These calculated values have been blurred a little, so none is exact

Task: estimate the approximate HSE06 result for C on the O site paired with a O vacancy [0] in GeO2 (α-quartz, unpaired electrons: 2).
Answer: long-range migration barrier (in all three dimensions) 2.57 eV

Task: estimate the approximate DFT-r2SCAN result for interstitial vanadium diffusion in ordered zincblende SiGe (charge state +2, unpaired electrons: 3).
Answer: ΔEm for 3D migration 1.38 eV